Estimated by a model fitted to DFT

At the surrogate r²SCAN level, diffusion of iridium-site silver via iridium vacancies in fcc Ir shows a migration barrier of 2.45 eV.

According to surrogate r²SCAN, diffusion of oxygen-site bromine via oxygen vacancies in rock-salt MgO (charge state +3) has a migration barrier of 2.52 eV.

At the surrogate r²SCAN level, diffusion of interstitial barium in monoclinic ZrO2 (charge state +2) shows a migration barrier of 2.06 eV.

According to ML-HSE, Ti migration by the interstitial mechanism in Y2O3 (Ia-3) (bixbyite, charge 0) has a migration barrier of 1.52 eV.

According to ML-r²SCAN, diffusion of interstitial indium in monoclinic HfO2 (charge state +1) has a migration barrier of 2.25 eV.

At the surrogate r²SCAN level, diffusion of interstitial iron in diamond-cubic C (charge state 0) shows a migration barrier of 1.97 eV.

According to ML-predicted HSE, Bi migration by the interstitial mechanism in HfZrO4 (Pc) (ordered ferroelectric, charge +5) has a migration barrier of 2.67 eV.

At the ML-HSE level, Ni migration by the interstitial mechanism in GaSb (F-43m) (zinc-blende, charge +2) shows a migration barrier of 0.59 eV.

At the surrogate r²SCAN level, diffusion of interstitial calcium in rhombohedral LiTaO3 (charge state +2) shows a migration barrier of 2 eV.

According to ML-estimated r²SCAN, diffusion of interstitial strontium in cuprite Cu2O (charge state +2) has a migration barrier of 0.7 eV.

At the surrogate r²SCAN level, As migration by the vacancy mechanism in Ti (P63/mmc) (hcp, on Ti's site, paired with a vacancy of Ti) shows a migration barrier of 0.97 eV.

At the ML-predicted r²SCAN level, diffusion of cobalt-site iron via cobalt vacancies in fluorite-type CoSi2 shows a migration barrier of 2.67 eV.